Surrogate-model predictions

m-HfO2, complex of a Ba dopant on a Hf site and a Be dopant on a Hf site
functional: ML-predicted HSE
binding energy E_b (positive if bound) for neutral defects: 2.59 eV

diamond-cubic Ge (space group Fd-3m, no. 227), diffusion of the Sb_Ge-V_Ge complex, singly negative
functional: ML-HSE
migration barrier: 0.99 eV

wurtzite BeO (space group P63mc), interstitial N next to interstitial vanadium (V, which isn't a vacancy)
functional: estimated HSE
remark: shallow levels aren't counted
(4+/2+) defect level above the top of the valence band: 0.46 eV

zincblende GaAs, complex of a Ge dopant on a Ga site and a Se dopant on an As site
functional: surrogate HSE
remark: shallow levels aren't counted
(2+/0) defect level above the top of the valence band: 1.04 eV